# Machine-learning estimates for real and hypothetical materials (not first-principles results)

We ran ML-r2SCAN+rVV10 with HSE06 band edges on the Y₂MoO₆(100)/Ge(100) heterointerface, lattice match 2 and found that its conduction band offset Ec(Y₂MoO₆) − Ec(Ge) is -0.2 eV.
We ran ML-r2SCAN+rVV10 with HSE06 band edges on the Ca₃BiN(110)/SiC(110) (F4̄3m) heterointerface and found that its conduction band offset Ec(Ca₃BiN) − Ec(SiC) is 0.2 eV.
When the CaO₂H₂(0001)/CaGeN₂(110) heterointerface is calculated with ML-r2SCAN+rVV10 with HSE06 band edges, the conduction band offset Ec(CaO₂H₂) − Ec(CaGeN₂) is -0.4 eV.
When the Ca₂ZnN₂(001)/CaMg₂Bi₂(101̄1) heterointerface is calculated with ML-r2SCAN+rVV10 with HSE06 band edges, the conduction band offset Ec(Ca₂ZnN₂) − Ec(CaMg₂Bi₂) is -0.1 eV.
When the TlCl(110)/Ge₂ON₂(110) heterointerface, lattice match 2 is calculated with ML-r2SCAN+rVV10 with HSE06 band edges, the conduction band offset Ec(TlCl) − Ec(Ge₂ON₂) is -1.4 eV.
When the YAlO₃(110)/LaOF(100) heterointerface is calculated with ML-r2SCAN+rVV10 with HSE06 band edges, the conduction band offset Ec(YAlO₃) − Ec(LaOF) is 0.6 eV.
When the Ca₂SiO₄(100)/cubic GaN(100) heterointerface is calculated with ML-r2SCAN+rVV10 with HSE06 band edges, the conduction band offset Ec(Ca₂SiO₄) − Ec(GaN) is 1.1 eV.
When the SrS(100)/Ge(111) heterointerface, lattice match 2 is calculated with ML-r2SCAN+rVV10 with HSE06 band edges, the conduction band offset Ec(SrS) − Ec(Ge) is 0.3 eV.
When P-3m1 La2O2Se(0001) on P4/mmm K2PtCl4(201) is calculated with ML-r2SCAN+rVV10 with HSE06 band edges, the conduction band offset Ec(La₂O₂Se) − Ec(K₂PtCl₄) is 1.8 eV.
When the OsP₂(010)/ZnSnAs₂(110) heterointerface is calculated with ML-r2SCAN+rVV10 with HSE06 band edges, the conduction band offset Ec(OsP₂) − Ec(ZnSnAs₂) is -0.1 eV.
When Pnma SrCaSn(001) on R-3c InF3(10-14) is calculated with ML-r2SCAN+rVV10 with HSE06 band edges, the conduction band offset Ec(SrCaSn) − Ec(InF₃) is 0.4 eV.
When the InAs(110)/CuInS₂(110) heterointerface is calculated with ML-r2SCAN+rVV10 with HSE06 band edges, the conduction band offset Ec(InAs) − Ec(CuInS₂) is -0.6 eV.
We ran ML-r2SCAN+rVV10 with HSE06 band edges on the Ba₂HfS₄(001)/YCuO₂(112̄0) heterointerface and found that its conduction band offset Ec(Ba₂HfS₄) − Ec(YCuO₂) is -2.2 eV.
When the CaO₂(001)/Ge(100) heterointerface is calculated with ML-r2SCAN+rVV10 with HSE06 band edges, the conduction band offset Ec(CaO₂) − Ec(Ge) is 2.7 eV.
When the ZrMo₂O₈(001)/BAs(110) heterointerface is calculated with ML-r2SCAN+rVV10 with HSE06 band edges, the conduction band offset Ec(ZrMo₂O₈) − Ec(BAs) is -1.1 eV.
When the SrTe(100)/tetragonal HfO₂(100) heterointerface, lattice match 2 is calculated with ML-r2SCAN+rVV10 with HSE06 band edges, the conduction band offset Ec(SrTe) − Ec(HfO₂) is -1.0 eV.